Surrogate-model predictions:

Calculations on tetragonal Ba2ZnN2(101) on top of trigonal CaMg2As2(0001) with ML-r2SCAN+rVV10 (remark: this method failed a lab check) yield a W_sep of 1.14 J/m^2. With ML-r²SCAN, we obtain for MgMnSb2O6 (space group P1) a me* of 0.77 m_0. With ML-r²SCAN, we obtain for AlIn4AgAu2S9 (space group P1) (temperature: 300 K) a κ_lat without phonon-isotope scattering of 0.39 W m⁻¹ K⁻¹. With ML-r2SCAN+rVV10 with HSE06 band edges, we obtain for a tetragonal MnAl(001)/cubic BAs(100) Schottky contact (remark: this method failed a lab check) a barrier height ΦBn of 1.32 eV. Calculations on amorphous Ta57Al23Ba20 oxide with ML-r2SCAN with HSE06's shift (remark: a learned potential made the glass; this method failed a lab check) yield an estimated Tauc band gap of 4.96 eV. With ML-r²SCAN, we obtain for crystalline Ni3Cr on amorphous ZrO2 (remark: a learned potential made the glass) a rigid work of separation of 2.35 J/m^2. Calculations on Eu16In3SnBi3Sb (space group P63/mmc) with ML-r²SCAN yield a bulk modulus of 29.5 GPa. With ML-r²SCAN, we obtain for Ge3Cu2Ag3 (space group Immm) a formation energy from the elements of 0.17 eV/atom. Calculations on Li2(NH3)2Se (space group C2/m) with ML-G0W0 with spin-orbit coupling yield an estimated energy gap of 5.13 eV. Calculations on I4/m XeIF7(110) on C2/c BiVO4(010) with ML-r2SCAN+rVV10 with HSE06 band edges yield a valence band lineup (XeIF7 measured from BiVO4) of -1.95 eV. Calculations on LaPtPd (space group I41md) with ML-r2SCAN+rVV10 yield a rigidity modulus of 24.4 GPa. Calculations on La(SeO4)(OH) (space group P21/c) with ML-r²SCAN yield a me* of 1.11 m_0. With ML-HSE06, we obtain for a (100)-oriented Ca4SeS3 surface (space group P4/mmm) (from the bulk band edges) an ionization potential (IP) of 5.35 eV. With ML-r2SCAN+rVV10, we obtain for C20H32O6 (space group C2) a me* of 6.5 m_0. With ML-r²SCAN, we obtain for the (001) surface of La3Te4 (space group I-42m) an E_vac − EF of 3.31 eV. With ML-r2SCAN with HSE06 band edges, we obtain for La3Sn7/Si(100) (remark: this method failed a lab check) a barrier height ΦBn of 0.28 eV.